{"formula": "Tl3Ti on top of a-Al2O3", "xc": "ML-DFT-r2SCAN", "remark": "a learned potential made the glass", "unrelaxed interfacial separation energy per unit area [J m-2]": 0.6}
{"formula": "Rh (001)/BaWO4 (001)", "xc": "ML-r2SCAN+rVV10 with HSE06 band edges", "n-type SBH [eV]": 2.4}
{"formula": "AuScF6", "sg": "C2/m, No. 12", "xc": "ML-r2SCAN+U+rVV10", "effective mass of electrons [m_0]": 4}
{"formula": "Li4CaO3(01-15)", "sg": "R-3m, No. 166", "xc": "ML-DFT-r2SCAN", "IP [eV]": 4.0}